Estimates from a network trained on simulations (not calculations):

crystal  method  remark  Young's modulus [GPa]
a-Al0.41Si0.4La0.19O1.7  ML-r²SCAN+rVV10  a learned potential made the glass  88
amorphous Zr6Se60S34  ML-r²SCAN+rVV10  a learned potential made the glass  12.1